* orthorhombic LuYS3(001) surface (Pnma, orthorhombic): ML-DFT-r2SCAN predicted surface gap 2.26 eV
* monoclinic Ni2Ge3O8(110) surface (C2/m, monoclinic): ML-DFT-r2SCAN predicted surface gap 2.66 eV
* triclinic N10H13O11Pr(132) surface (P-1, triclinic): ML-r2SCAN+rVV10 (remark: 4f levels left out) predicted surface gap 2.59 eV
* orthorhombic KNaLa2AgB3O9(100) surface (Ima2, orthorhombic): ML-DFT-r2SCAN predicted surface gap 2.73 eV
* monoclinic Zn2RuO7Te(101) surface (P21, monoclinic): ML-DFT-r2SCAN predicted surface gap 0.80 eV
* monoclinic HfMgGd2O6(100) surface (P21/m, monoclinic): ML-DFT-r2SCAN predicted surface gap 3.81 eV
* orthorhombic ScZnOBr(100) surface (Pca21, orthorhombic): ML-DFT-r2SCAN predicted surface gap 0.79 eV
* triclinic C6H8O4(10-1) surface (P-1, triclinic): ML-DFT-r2SCAN predicted surface gap 3.24 eV
* orthorhombic aluminum sulfide(100) surface (Imm2, orthorhombic): ML-DFT-r2SCAN predicted surface gap 2.36 eV
* triclinic CuOF(01-1) surface (P-1, triclinic): ML-DFT-r2SCAN predicted surface gap 0.16 eV
* Mg6MnVO8 (P4/mmm), (110) surface: ML-DFT-r2SCAN predicted surface gap 1.01 eV
* triclinic As16Se21O3(-112) surface (P-1, triclinic): ML-r2SCAN+rVV10 predicted surface gap 1.06 eV
* K2IrC2 (P-3m1), (10-11) surface: ML-DFT-r2SCAN predicted surface gap 0.37 eV
* NiTi(PO4)2 (Pnnm), (011) surface: ML-r2SCAN+U predicted surface gap 2.00 eV
* triclinic CaMg2P2O8(010) surface (P-1, triclinic): ML-DFT-r2SCAN predicted surface gap 5.08 eV
* orthorhombic NiZnGeO4(151) surface (Cmcm, orthorhombic): ML-r2SCAN+U predicted surface gap 2.07 eV
* trigonal MgCaLiNaP2(10-10) surface (P3m1, trigonal): ML-DFT-r2SCAN predicted surface gap 1.52 eV
* CuCd2GaTe4 (I-42m), (001) surface: ML-r2SCAN+rVV10 predicted surface gap 0.76 eV
* tetragonal BeHgMg2Se4(102) surface (I-42m, tetragonal): ML-r2SCAN+rVV10 predicted surface gap 1.82 eV
* cubic AlMn3K7Fr2F24(111) surface (Fm-3m, cubic): ML-r2SCAN+U predicted surface gap 3.45 eV
* rhombohedral Al4MgP4Te(11-20) surface (R3m, rhombohedral): ML-DFT-r2SCAN predicted surface gap 1.05 eV
* monoclinic GeC4N2S4O8F12(100) surface (P21/c, monoclinic): ML-r2SCAN+rVV10 predicted surface gap 5.44 eV
* monoclinic strontium metaniobate(10-1) surface (P21/c, monoclinic): ML-DFT-r2SCAN predicted surface gap 3.17 eV
* YAuF6 (P-1), (010) surface: ML-r2SCAN+U+rVV10 predicted surface gap 2.52 eV
* orthorhombic SiBiSbAsS6(001) surface (Pnma, orthorhombic): ML-r2SCAN+rVV10 predicted surface gap 1.41 eV
* monoclinic RuGaO4(010) surface (P21/c, monoclinic): ML-DFT-r2SCAN predicted surface gap 0.36 eV
* monoclinic MnMo2O16P4(100) surface (P21/c, monoclinic): ML-r2SCAN+U predicted surface gap 1.39 eV
* monoclinic yttrium tantalate(010) surface (P2/c, monoclinic): ML-DFT-r2SCAN predicted surface gap 4.55 eV
* triclinic AuGaF4(101) surface (P-1, triclinic): ML-DFT-r2SCAN predicted surface gap 1.08 eV
* Y4Be2Ge3O13 (R3m), (11-20) surface: ML-DFT-r2SCAN predicted surface gap 2.73 eV
* orthorhombic Sr2SiS4(121) surface (Pnma, orthorhombic): ML-r2SCAN+rVV10 predicted surface gap 2.82 eV
* orthorhombic FeTlPSe4(100) surface (Pna21, orthorhombic): ML-r2SCAN+rVV10 predicted surface gap 0.85 eV